# Surrogate-model predictions for materials that may not exist

crystal & theory & remark & n-type Schottky barrier [eV] \\
\hline
ReSi on c-BN(001) & ML-r2SCAN with HSE06 band edges & this method failed a lab check & 3.11 \\
Sc5Si3 on Si(110), with segregated Ir & ML-r2SCAN with HSE06 band edges & this method failed a lab check & 0.34 \\